Cd₀.₁₂₅Mg₀.₈₇₅Se₀.₈₇₅Te₀.₁₂₅/InGaSb (In fraction 0.3125) heterojunction, pseudomorphic on InP(001) by ML-HSE06 with spin–orbit coupling (remark: this method failed a lab check) -> CBO (In₀.₃₁₂₅Ga₀.₆₈₇₅Sb − Cd₀.₁₂₅Mg₀.₈₇₅Se₀.₈₇₅Te₀.₁₂₅) -0.18 eV
In₀.₆₈₇₅Al₀.₀₆₂₅Ga₀.₂₅As/AlAsSb (Sb fraction 0.4375) heterojunction, pseudomorphic on In₀.₃₇₅Al₀.₆₂₅As(001) by ML-HSE06 with spin–orbit coupling (remark: this method failed a lab check) -> CBO (AlAs₀.₅₆₂₅Sb₀.₄₃₇₅ − In₀.₆₈₇₅Al₀.₀₆₂₅Ga₀.₂₅As) 0.85 eV
In₀.₅Ga₀.₅As₀.₅₆₂₅P₀.₄₃₇₅/In₀.₂₅Ga₀.₇₅As₀.₆₂₅P₀.₃₇₅ heterojunction, pseudomorphic on Si₀.₅Ge₀.₅(001) by ML-HSE06 with spin–orbit coupling (remark: this method failed a lab check) -> CBO (In₀.₂₅Ga₀.₇₅As₀.₆₂₅P₀.₃₇₅ − In₀.₅Ga₀.₅As₀.₅₆₂₅P₀.₄₃₇₅) 0.10 eV
InAlAs (In fraction 0.4375)/InAlAs (In fraction 0.0625) heterojunction, pseudomorphic on InP(110) by ML-HSE06 with spin–orbit coupling (remark: this method failed a lab check) -> CBO (In₀.₀₆₂₅Al₀.₉₃₇₅As − In₀.₄₃₇₅Al₀.₅₆₂₅As) 0.20 eV
Zn0.25Cd0.75Se/ZnSe0.5Te0.5 on In0.048Ga0.952As(110) by ML-HSE06 with spin–orbit coupling (remark: this method failed a lab check) -> CBO (ZnSe₀.₅Te₀.₅ − Zn₀.₂₅Cd₀.₇₅Se) 0.92 eV
AlGaP (Al fraction 0.8125)/AlGaP (Al fraction 0.25) heterojunction, pseudomorphic on GaP(001) by ML-HSE06 with spin–orbit coupling (remark: this method failed a lab check) -> CBO (Al₀.₂₅Ga₀.₇₅P − Al₀.₈₁₂₅Ga₀.₁₈₇₅P) 0.36 eV
Hg₀.₀₆₂₅Zn₀.₆₈₇₅Cd₀.₂₅Se/Zn₀.₆₈₇₅Mg₀.₃₁₂₅Se₀.₅₆₂₅Te₀.₄₃₇₅ heterojunction, pseudomorphic on Hg₀.₄₃₇₅Cd₀.₅₆₂₅S(001) by ML-HSE06 with spin–orbit coupling (remark: this method failed a lab check) -> CBO (Zn₀.₆₈₇₅Mg₀.₃₁₂₅Se₀.₅₆₂₅Te₀.₄₃₇₅ − Hg₀.₀₆₂₅Zn₀.₆₈₇₅Cd₀.₂₅Se) 0.71 eV
GaAs0.375Sb0.625/Al0.4375Ga0.5625As0.0625Sb0.9375 on InP(110) by ML-HSE06 with spin–orbit coupling (remark: this method failed a lab check) -> CBO (Al₀.₄₃₇₅Ga₀.₅₆₂₅As₀.₀₆₂₅Sb₀.₉₃₇₅ − GaAs₀.₃₇₅Sb₀.₆₂₅) 0.22 eV
In₀.₁₂₅Al₀.₁₈₇₅Ga₀.₆₈₇₅As₀.₅₆₂₅P₀.₄₃₇₅/ZnMgSe (Zn fraction 0.9375) heterojunction, pseudomorphic on GaAs(001) by ML-HSE06 with spin–orbit coupling (remark: this method failed a lab check) -> CBO (Zn₀.₉₃₇₅Mg₀.₀₆₂₅Se − In₀.₁₂₅Al₀.₁₈₇₅Ga₀.₆₈₇₅As₀.₅₆₂₅P₀.₄₃₇₅) -0.18 eV
GeSn (Sn fraction 0.03125)/Hg₀.₅Cd₀.₅S₀.₈₁₂₅Te₀.₁₈₇₅ heterojunction, pseudomorphic on InP(001) by ML-HSE06 with spin–orbit coupling (remark: this method failed a lab check) -> CBO (Hg₀.₅Cd₀.₅S₀.₈₁₂₅Te₀.₁₈₇₅ − Ge₀.₉₆₈₇₅Sn₀.₀₃₁₂₅) -0.43 eV
In₀.₁₂₅Ga₀.₈₇₅As₀.₁₈₇₅Sb₀.₈₁₂₅/Al₀.₉₃₇₅Ga₀.₀₆₂₅As₀.₁₂₅Sb₀.₈₇₅ heterojunction, pseudomorphic on In₀.₂₅Al₀.₇₅Sb(001) by ML-HSE06 with spin–orbit coupling (remark: this method failed a lab check) -> CBO (Al₀.₉₃₇₅Ga₀.₀₆₂₅As₀.₁₂₅Sb₀.₈₇₅ − In₀.₁₂₅Ga₀.₈₇₅As₀.₁₈₇₅Sb₀.₈₁₂₅) 0.76 eV
In0.25Ga0.75As/In0.5Al0.375Ga0.125As on GaSb(001) by ML-HSE06 with spin–orbit coupling (remark: this method failed a lab check) -> CBO (In₀.₅Al₀.₃₇₅Ga₀.₁₂₅As − In₀.₂₅Ga₀.₇₅As) 0.37 eV
InGaSb (In fraction 0.125)/InGaSb (In fraction 0.4375) heterojunction, pseudomorphic on In₀.₁₂₅Ga₀.₈₇₅Sb(001) by ML-HSE06 with spin–orbit coupling (remark: this method failed a lab check) -> CBO (In₀.₄₃₇₅Ga₀.₅₆₂₅Sb − In₀.₁₂₅Ga₀.₈₇₅Sb) -0.01 eV
In0.125Al0.875N/In0.1875Al0.5Ga0.3125N on GaN(0001) by ML-HSE06 with spin–orbit coupling (remark: this method failed a lab check) -> CBO (In₀.₁₈₇₅Al₀.₅Ga₀.₃₁₂₅N − In₀.₁₂₅Al₀.₈₇₅N) -0.64 eV
GaSb/In0.1875Al0.5625Ga0.25Sb on AlSb(110) by ML-HSE06 with spin–orbit coupling (remark: this method failed a lab check) -> CBO (In₀.₁₈₇₅Al₀.₅₆₂₅Ga₀.₂₅Sb − GaSb) 0.52 eV
Al0.9375Ga0.0625As/Hg0.5Zn0.5Se on InP(001) by ML-HSE06 with spin–orbit coupling (remark: this method failed a lab check) -> CBO (Hg₀.₅Zn₀.₅Se − Al₀.₉₃₇₅Ga₀.₀₆₂₅As) -1.03 eV
GaAsSb (Sb fraction 0.3125)/In₀.₅₆₂₅Al₀.₃₁₂₅Ga₀.₁₂₅P heterojunction, pseudomorphic on In₀.₃₇₅Al₀.₆₂₅As(001) by ML-HSE06 with spin–orbit coupling (remark: this method failed a lab check) -> CBO (In₀.₅₆₂₅Al₀.₃₁₂₅Ga₀.₁₂₅P − GaAs₀.₆₈₇₅Sb₀.₃₁₂₅) 0.36 eV
AlSb/Si0.03125Ge0.96875 on Si(001) by ML-HSE06 with spin–orbit coupling (remark: this method failed a lab check) -> CBO (Si₀.₀₃₁₂₅Ge₀.₉₆₈₇₅ − AlSb) 0.32 eV
AlGaN (Al fraction 0.1875)/In₀.₀₆₂₅Al₀.₈₁₂₅Ga₀.₁₂₅N heterojunction, pseudomorphic on GaN(0001) by ML-HSE06 with spin–orbit coupling (remark: this method failed a lab check) -> CBO (In₀.₀₆₂₅Al₀.₈₁₂₅Ga₀.₁₂₅N − Al₀.₁₈₇₅Ga₀.₈₁₂₅N) 0.57 eV
GaSb/In₀.₉₃₇₅Ga₀.₀₆₂₅As₀.₈₁₂₅Sb₀.₁₈₇₅ heterojunction, pseudomorphic on AlSb(001) by ML-HSE06 with spin–orbit coupling (remark: this method failed a lab check) -> CBO (In₀.₉₃₇₅Ga₀.₀₆₂₅As₀.₈₁₂₅Sb₀.₁₈₇₅ − GaSb) -0.80 eV
In₀.₇₅Al₀.₂₅P₀.₈₁₂₅Sb₀.₁₈₇₅/In₀.₁₂₅Ga₀.₈₇₅As₀.₁₂₅Sb₀.₈₇₅ heterojunction, pseudomorphic on InP(001) by ML-HSE06 with spin–orbit coupling (remark: this method failed a lab check) -> CBO (In₀.₁₂₅Ga₀.₈₇₅As₀.₁₂₅Sb₀.₈₇₅ − In₀.₇₅Al₀.₂₅P₀.₈₁₂₅Sb₀.₁₈₇₅) 0.13 eV
In₀.₈₇₅Al₀.₁₂₅P₀.₉₃₇₅Sb₀.₀₆₂₅/AlAs heterojunction, pseudomorphic on GaAs₀.₂₅Sb₀.₇₅(001) by ML-HSE06 with spin–orbit coupling (remark: this method failed a lab check) -> CBO (AlAs − In₀.₈₇₅Al₀.₁₂₅P₀.₉₃₇₅Sb₀.₀₆₂₅) 0.24 eV
MgSSe (Se fraction 0.0625)/InGaAs (In fraction 0.625) heterojunction, pseudomorphic on Zn₀.₈₇₅Mg₀.₁₂₅Se(110) by ML-HSE06 with spin–orbit coupling (remark: this method failed a lab check) -> CBO (In₀.₆₂₅Ga₀.₃₇₅As − MgS₀.₉₃₇₅Se₀.₀₆₂₅) -0.98 eV
CdSTe (Te fraction 0.9375)/HgMgTe (Hg fraction 0.25) heterojunction, pseudomorphic on CdTe(001) by ML-HSE06 with spin–orbit coupling (remark: this method failed a lab check) -> CBO (Hg₀.₂₅Mg₀.₇₅Te − CdS₀.₀₆₂₅Te₀.₉₃₇₅) 0.35 eV